According to ML-DFT (r2SCAN), KBa$_2$Ta$_2$VO$_9$ [P-3m1, no. 164] has a highest polar longitudinal optical phonon frequency of 784 cm⁻¹.

At the ML-DFT (r2SCAN) level, Tl$_2$LaYS$_4$ [Cc, no. 9] shows a highest polar longitudinal optical phonon frequency of 299 cm⁻¹.